# Properties predicted by machine learning for possibly hypothetical materials (not first-principles results)

Calculations on Hg<sub>0.125</sub>Cd<sub>0.875</sub>S<sub>0.875</sub>Se<sub>0.125</sub>/MgS<sub>1−x</sub>Se<sub>x</sub> (x = 0.0625) on InP(001) with ML-HSE06 + spin-orbit coupling (remark: this method failed a lab check) yield a valence band step from MgS<sub>0.9375</sub>Se<sub>0.0625</sub> to Hg<sub>0.125</sub>Cd<sub>0.875</sub>S<sub>0.875</sub>Se<sub>0.125</sub> of 0.8 eV.
With ML-HSE06 + spin-orbit coupling, we obtain for MgS<sub>1−x</sub>Te<sub>x</sub> (x = 0.625)/In<sub>0.625</sub>Al<sub>0.3125</sub>Ga<sub>0.0625</sub>As on CdTe(001) (remark: this method failed a lab check) a valence band step from In<sub>0.625</sub>Al<sub>0.3125</sub>Ga<sub>0.0625</sub>As to MgS<sub>0.375</sub>Te<sub>0.625</sub> of -0.9 eV.
With ML-HSE06 + spin-orbit coupling, we obtain for Al<sub>x</sub>Ga<sub>1−x</sub>Sb (x = 0.1875)/AlAs<sub>1−x</sub>Sb<sub>x</sub> (x = 0.3125) on AlSb(001) (remark: this method failed a lab check) a valence band step from AlAs<sub>0.6875</sub>Sb<sub>0.3125</sub> to Al<sub>0.1875</sub>Ga<sub>0.8125</sub>Sb of 0.5 eV.
Calculations on In<sub>x</sub>Ga<sub>1−x</sub>As (x = 0.6875)/Al<sub>x</sub>Ga<sub>1−x</sub>Sb (x = 0.375) on InP(001) with ML-HSE06 + spin-orbit coupling (remark: this method failed a lab check) yield a valence band step from Al<sub>0.375</sub>Ga<sub>0.625</sub>Sb to In<sub>0.6875</sub>Ga<sub>0.3125</sub>As of -0.7 eV.